Task: estimate the ML-r2SCAN+D3 result for amorphous S0.65As0.15Si0.11Ge0.09 (remark: a learned potential made the glass).
Answer: formation energy E_f -0.31 eV per atom

Q: What does ML-r2SCAN+rVV10 give for K3LuV2O8 in P21/m?
A: The bulk modulus is 55 GPa.

Q: What does ML-r2SCAN with hybrid band edges give for a GaAs channel with a B0.8Er0.2O1.5 dielectric (remark: a learned potential made the glass; this method failed a lab check; 4f levels left out)?
A: The conduction band discontinuity ΔE_c (positive if higher in B0.8Er0.2O1.5) is 3.56 eV.

Task: estimate the ML-r2SCAN meta-GGA result for ordered Hf0.5Ti0.5Al in Cmcm.
Answer: modulus of rigidity 78 GPa